Surrogate-model predictions

According to ML-predicted r2SCAN+rVV10, P63/mmc TiSe(10-10) on P42/mnm CrO2(101) has an interfacial work of separation of 1.4 J/m^2.

According to ML-predicted r2SCAN+rVV10, a film of cubic ScAs(100) on cubic ScNi2(100) has an interfacial work of separation of 2.2 J/m^2.